# Values estimated by a neural network for possibly hypothetical materials (not first-principles results)

We ran ML-DFT (r2SCAN) on the (001) surface of orthorhombic MgSr3SiN4 [Pnna] and found that its γ_surf is 1.0 J/m².

We ran ML-DFT (r2SCAN) on the (31-1) surface of monoclinic GaAu2Ag6 [C2/m] and found that its γ_surf is 0.9 J/m².

We ran ML-r²SCAN+rVV10 on the (100) surface of cubic WHf7N8 [Fm-3m] and found that its γ_surf is 1.9 J/m².

We ran ML-DFT (r2SCAN) on the (010) surface of orthorhombic NbCuO4 [Cmmm] and found that its γ_surf is 0.5 J/m².

We ran ML-DFT (r2SCAN) on the (3-1-21) surface of rhombohedral Ag4Ca2Ba3 [R3] and found that its γ_surf is 0.5 J/m².

We ran ML-r²SCAN+rVV10 on the (010) surface of Li3NpPu2S6 [C2/m] and found that its γ_surf is 0.8 J/m².

When the (10-12) surface of HgAl2Se2 [P-3m1] is calculated with ML-r²SCAN+rVV10, the γ_surf is 0.4 J/m².

We ran ML-DFT (r2SCAN) on the (111) surface of Cs2LiGdI6 [Fm-3m] and found that its γ_surf is 0.1 J/m².

When the (101) surface of tetragonal Hg17Ag2S18 [P-4m2] is calculated with ML-DFT (r2SCAN), the γ_surf is 0.3 J/m².

When the (110) surface of BaMg12Hg3Te16 [I-43m] is calculated with ML-DFT (r2SCAN), the γ_surf is 0.3 J/m².

When the (310) surface of cubic ordered ScZn0.25Mg0.75 [Im-3m] is calculated with ML-DFT (r2SCAN), the γ_surf is 1.3 J/m².

When the (100) surface of YTiN [Cmm2] is calculated with ML-DFT (r2SCAN), the γ_surf is 1.5 J/m².

We ran ML-r²SCAN+rVV10 on the (100) surface of monoclinic C3H8AgN5O2 [P21] and found that its γ_surf is 0.2 J/m².

When the (10-3) surface of SrYBS4 [P21/m] is calculated with ML-DFT (r2SCAN), the γ_surf is 0.4 J/m².

We ran ML-DFT (r2SCAN) on the (110) surface of Na3VOSe3 [Cmc21] and found that its γ_surf is 0.2 J/m².

When the (110) surface of tetragonal Nb2SbTe2Pd13 [P42] is calculated with ML-DFT (r2SCAN), the γ_surf is 1.0 J/m².

When the (100) surface of cubic IrCoHf2 [Fm-3m] is calculated with ML-r²SCAN+rVV10, the γ_surf is 2.7 J/m².

We ran ML-DFT (r2SCAN) on the (01-12) surface of Sn3O [R32] and found that its γ_surf is 0.3 J/m².

We ran ML-DFT (r2SCAN) on the (110) surface of monoclinic YSbO4 [P21/c] and found that its γ_surf is 1.2 J/m².

When the (010) surface of Cd8Hg4Te3S9 [Cmc21] is calculated with ML-r²SCAN+D4, the γ_surf is 0.3 J/m².

When the (01-15) surface of rhombohedral Ni5C3As2 [R-3m] is calculated with ML-DFT-PBEsol, the γ_surf is 1.0 J/m².

We ran ML-DFT (r2SCAN) on the (321) surface of CrSi [P213] and found that its γ_surf is 2.0 J/m².

We ran ML-DFT (r2SCAN) on the (111) surface of monoclinic Ga5As3S3 [Cm] and found that its γ_surf is 0.7 J/m².

We ran ML-r²SCAN+rVV10 on the (110) surface of monoclinic Y4As2Se3 [C2/m] and found that its γ_surf is 0.8 J/m².